Surrogate-model predictions

1. silicon, substitutional P on the Si site and the O-on-Si substitution on neighbouring sites: surrogate HSE06 energy lowering upon pairing, O_Si(0) + P_Si(+1) → O_Si–P_Si(+1) 1.27 eV
2. hafnon, HfSiO4, Na_i defect adjacent to the Y-on-Hf substitution: ML-estimated HSE06 energy gain upon Y_Hf(0) + Na_i(+1) → Y_Hf–Na_i(+1) 0.2 eV
3. wurtzite ZnO (space group P63mc), O vacancy in the first coordination shell of Cd substituting for Zn: surrogate HSE06 binding energy for E_F pinned at the conduction band's bottom 0.52 eV
4. diamond-cubic Ge, S on Ge's site next to Te on Ge's site: estimated HSE06 binding energy of the neutral pair 1.67 eV
5. quartz (SiO2) (space group P3221), N_i interstitial beside substitutional arsenic on the silicon sublattice: surrogate HSE06 energy released by the reaction As_Si(-1) + N_i(-1) → As_Si–N_i(-2) -0.42 eV
6. polar orthorhombic HfO2, nearest-neighbour pair of a single Se atom replacing O and a vacancy on the Hf sublattice: estimated HSE06 defect-pair binding energy for Se_O(+2) + v_Hf(0) → Se_O–v_Hf(+2) 6.12 eV
7. zinc-blende ZnSe, single N atom replacing Se directly beside a single F interstitial: surrogate HSE06 binding energy for all-neutral constituents 1.47 eV
8. zinc-blende ZnS, nearest-neighbour configuration of the Br_S substitutional defect and C at an interstitial site: estimated HSE06 binding energy (positive if they attract) (Br_S(+1) + C_i(0) → Br_S–C_i(+1)) 0.36 eV
9. bulk hexagonal BN, Cl_N-Zr_B pair: ML-HSE06 binding energy, neutral complex from neutral partners 2.36 eV
10. α-Al2O3, interstitial O beside a Cl_O substitution: ML-estimated HSE06 equilibrium binding energy at the valence band's top -0.02 eV
11. β-Si3N4, In on the Si site paired with Mg in place of one Si atom: ML-estimated HSE06 binding energy (positive if they attract) (In_Si(+1) + Mg_Si(0) → In_Si–Mg_Si(+1)) 0.86 eV
12. bromellite (BeO), nearest-neighbor pair of a Na_Be substitution and arsenic in place of one oxygen atom: ML-predicted HSE06 binding energy for As_O(+3) + Na_Be(+1) → As_O–Na_Be(+4) 3.69 eV
13. HfZrO4 (space group Pc), Cu on Hf's site next to a vacancy of Hf, an ordered alloy: ML-HSE06 neutral complex dissociation energy 1.26 eV
14. bixbyite In2O3, nearest-neighbour configuration of an extra Cu atom between lattice sites and a single S atom replacing O: surrogate HSE06 energy lowering upon pairing, S_O(+4) + Cu_i(+3) → S_O–Cu_i(+7) -2.37 eV
15. crystalline InGaZnO4, with Ga and Zn ordered in rows, beryllium at an indium site beside arsenic replacing an oxygen atom: ML-HSE06 binding energy of the +5 complex 3.1 eV
16. ZnTe (space group F-43m), one Zr atom in place of a host Zn atom in the first coordination shell of an extra F atom between lattice sites: surrogate HSE06 binding energy when E_F lies at the conduction band's bottom 0.32 eV
17. tetragonal SrTiO3 (space group I4/mcm), indium at a titanium site paired with a hydrogen atom at an interstitial site: estimated HSE06 binding energy for all-neutral constituents 3.06 eV
18. cubic Sc2O3 (space group Ia-3), Zn substituting for Sc paired with Ag at a site normally held by Sc at nearest-neighbour distance: ML-estimated HSE06 binding energy (positive if they attract) (Ag_Sc(0) + Zn_Sc(-1) → Ag_Sc–Zn_Sc(-1)) 0.6 eV
19. rock-salt magnesia, defect pair of a B atom occupying a Mg lattice site and an interstitial vanadium atom: surrogate HSE06 Eb ((B_Mg–vanadium_i)⁺⁴ from B_Mg⁺¹ + vanadium_i⁺³, isolated defects minus complex) 0.44 eV
20. 3C-GaP, C_Ga-N_P complex: ML-estimated HSE06 binding energy of the -1 complex 0.81 eV
21. wurtzite AlN, zirconium substituting for aluminum beside a Mn_Al substitution: estimated HSE06 neutral complex dissociation energy 3.06 eV
22. alpha-tin(II) oxide (space group P4/nmm, tetragonal), chlorine interstitial complexed with the vanadium interstitial: surrogate HSE06 hybrid DFT binding energy Eb for (Cl_i–vanadium_i)^•• formed from Cl_i′ + vanadium_i^••• (> 0 is attractive) 1.15 eV
23. SiGe, ordered as zinc blende (the real alloy is random), As_Ge-C_i pair: ML-predicted HSE06 binding energy (positive if they attract) (between neutral defects) 0.9 eV
24. zinc-blende GaAs (space group F-43m), Nb on Ga's site next to interstitial O: ML-HSE06 equilibrium binding energy at the valence band's top 0.29 eV